Machine-learning estimates, not calculations

Cr in interstitial configuration in charge state +1 in AlN (P63mc) (wurtzite) was studied in surrogate r2SCAN, where its diffusion barrier equals 2.13 eV.

N substituting for O next to Nb substituting for Hf in ferroelectric orthorhombic HfO2 was studied in ML-predicted HSE06 (remark: shallow levels aren't counted), where its transition level above valence band (+4/+2) equals 1.49 eV.

Within ML-HSE06, the nearest-neighbour configuration of a single Na atom replacing Zr and one K atom in an interstitial position in monoclinic ZrO2 (remark: shallow levels aren't counted) is found to have a 0/-2 thermodynamic level below the CBM of 3.78 eV.

A nearest-neighbor pair of substitutional Ga on the As sublattice and substitutional Al on the Ga sublattice in zinc-blende GaAs (F-43m) was studied in ML-HSE06 (remark: shallow levels aren't counted), where its transition level above valence band (0/-1) equals 0.57 eV.